Surrogate-model predictions

Task: estimate the ML-estimated r2SCAN+rVV10 result for P4/mmm CuAu(001) on I4/mcm W2B(001).
Answer: work of separation per unit area 4.85 J/m^2

Q: What does ML-estimated r2SCAN+rVV10 give for Pm-3m YPt3(110) on I4/mmm Ba4Sb2O(001) (remark: this method failed a lab check: work of separation)?
A: The work of separation per unit area is 2 J/m^2.

Q: What does ML-estimated r2SCAN+rVV10 give for P6₃/mmc Zr(101̄1)/P6₃/mmc BN(0001) (remark: this method failed a lab check: work of separation)?
A: The work of separation per unit area is 0.49 J/m^2.

Q: What does ML-estimated r2SCAN+rVV10 give for the Al(001)/Ti-ended CaTiO₃(010) interface (remark: this method failed a lab check: a work of adhesion's change between two substrates)?
A: The interface separation energy is 1.31 J/m^2.

Task: estimate the ML-estimated r2SCAN+rVV10 result for C2/c V₂Se₉(110)/Cmc2₁ HfGeTe₄(010).
Answer: work of separation per unit area 0.17 J/m^2

Task: estimate the ML-estimated r2SCAN+rVV10 result for Fm3̄m TiN(100)/Cmcm SrSn(001).
Answer: work of separation per unit area 0.86 J/m^2

Q: What does ML-estimated r2SCAN+rVV10 give for P4₂/nmc HfO₂(001)/Fdd2 Au₂O₃(010)?
A: The work of separation per unit area is 2.35 J/m^2.

Task: estimate the ML-estimated r2SCAN+rVV10 result for I4/mmm SrGa₄(112)/R3̄c LaCuO₃(011̄2).
Answer: work of separation per unit area 3.48 J/m^2

Q: What does ML-estimated r2SCAN+rVV10 give for Pnma PdGe(101) on R-3m TlBiS2(0001) (remark: this method failed a lab check: work of separation)?
A: The work of separation per unit area is 0.56 J/m^2.

Task: estimate the ML-estimated r2SCAN+rVV10 result for C2/m Al₂O₃(100)/Fm3̄m Li₂S(110).
Answer: work of separation per unit area 0.69 J/m^2

Q: What does ML-estimated r2SCAN+rVV10 give for Fm-3m NbN(100) on I-4 Ni3P(110)?
A: The work of separation per unit area is 2.43 J/m^2.

Task: estimate the ML-estimated r2SCAN+rVV10 result for Fd3̄m Pd₁₃Te₃(100)/Pm3̄m CsHgF₃(100) (remark: this method failed a lab check: work of separation).
Answer: work of separation per unit area 1.18 J/m^2